Estimated by a model fitted to DFT

β-Si3N4, first-neighbour pair formed by a vacancy left by a missing Si atom and the Te-on-N substitution; surrogate HSE06; binding energy with the Fermi level at the valence band's top: 7.07 eV
wurtzite GaN (P63mc), O on N's site next to interstitial Be; ML-HSE06; binding energy with the Fermi level at mid-gap: -1.23 eV
monoclinic HfO2 (P21/c), nearest-neighbor pair of Ti substituting for Hf and a Cd_Hf substitution; ML-HSE06; charge-conserving binding energy for Cd_Hf(+1) + Ti_Hf(0) → Cd_Hf–Ti_Hf(+1): 0.31 eV
Hf0.5Zr0.5O2 in hafnia's polar orthorhombic form, with Hf and Zr in alternate (001) planes, C_Hf substitutional defect as a nearest neighbour of the Co_i defect; ML-estimated HSE06; stabilization energy of the pair in C_Hf(-4) + Co_i(-1) → C_Hf–Co_i(-5): 2.38 eV
α-Al2O3, silicon atom occupying an oxygen site next to zinc at an aluminum site; estimated HSE06; complex binding energy, Si_O(+6) + Zn_Al(-1) → Si_O–Zn_Al(+5): 3.53 eV
wurtzite AlN, Mn_Al-Zn_Al pair; ML-estimated HSE06; complex binding energy, Mn_Al(0) + Zn_Al(-1) → Mn_Al–Zn_Al(-1): 0.19 eV
anatase (TiO2), Mg at a Ti site paired with Si substituting for O; estimated HSE06; stabilization energy of the pair in Mg_Ti(-2) + Si_O(0) → Mg_Ti–Si_O(-2): 0.18 eV
zircon (ZrSiO4), V_Zr vacancy beside Sb in place of one Si atom; ML-estimated HSE06; neutral binding energy: 4.56 eV
3C-SiC (F-43m), 1NN complex of one Ag atom in place of a host C atom with a single N interstitial; surrogate HSE06; binding energy, neutral complex from neutral partners: 1.95 eV
zinc-blende GaP (F-43m), Li on Ga's site next to Lu on Ga's site; estimated HSE06; association energy for Li_Ga(-1) + Lu_Ga(0) → Li_Ga–Lu_Ga(-1): 0.16 eV
zinc-blende InP (F-43m), Fe at a site normally held by In and C occupying one In site side by side; surrogate HSE06; reaction energy gain for C_In(+1) + Fe_In(-1) → C_In–Fe_In(0): 0.36 eV
2H-MoS2 (P63/mmc), B on Mo's site next to interstitial vanadium (V, which isn't a vacancy); estimated HSE06; E_b for (B_Mo-vanadium_i)^{-1} formed from B_Mo^{-2} + vanadium_i^{+1} (energy released on pairing): 2.79 eV
zircon-type HfSiO4, Y occupying one Hf site and Mg occupying one Si site side by side; estimated HSE06; binding energy of the neutral pair: 0.95 eV
wurtzite ZnO, F_O-Si_O complex; estimated HSE06; Fermi-level-dependent binding energy at mid-gap: 0.24 eV
germanium, complex of As on the Ge site and Mn substituting for Ge; ML-predicted HSE06; binding energy (attraction positive) for As_Ge(+1) + Mn_Ge(0) → As_Ge–Mn_Ge(+1): 0.39 eV
α-quartz GeO2 (P3121), complex of a Ca_Ge substitution and In in place of one Ge atom; ML-predicted HSE06; binding energy (positive if they attract) (Ca_Ge(0) + In_Ge(0) → Ca_Ge–In_Ge(0)): 1.54 eV
α-quartz SiO2, C substituting for Si immediately neighbouring the Li_i defect; estimated HSE06; defect-pair binding energy for C_Si(0) + Li_i(-1) + e⁻ → C_Si–Li_i(-2): 2.4 eV
CuAu-I ordered InGaAs2 (P-4m2), nearest-neighbour configuration of Lu occupying one In site and substitutional Sb on the In site, an ordered alloy; surrogate HSE06; binding energy with pair and constituents neutral: -0.03 eV
baddeleyite (ZrO2), Ba_Zr-Na_i complex; ML-estimated HSE06; binding energy (positive if they attract) (Fermi level at the host's own trapped hole's level): -0.3 eV
crystalline InGaZnO4, with Ga and Zn ordered in rows, complex of Li replacing a Zn atom and interstitial Fe; estimated HSE06; binding energy (positive if they attract) (Li_Zn(-1) + Fe_i(+2) → Li_Zn–Fe_i(+1)): 1.4 eV
β-Ga2O3, single Re atom replacing Ga paired with the Ga monovacancy at nearest-neighbour distance; surrogate HSE06; binding energy (attraction positive) for Re_Ga(+2) + v_Ga(+1) → Re_Ga–v_Ga(+3): 1.29 eV
diamond cubic Si (Fd-3m), Sc_Si-Si_i pair; surrogate HSE06; binding energy for E_F pinned at the valence band's top: 1.79 eV
rutile SnO2, 1NN complex of the N-on-O substitution with the I-on-O substitution; ML-HSE06; complex binding energy for total charge +2: 1.06 eV
hexagonal La2O3 (P-3m1), phosphorus in place of one lanthanum atom paired with sulfur substituting for oxygen; ML-HSE06; binding energy evaluated at the conduction band's bottom: 1.23 eV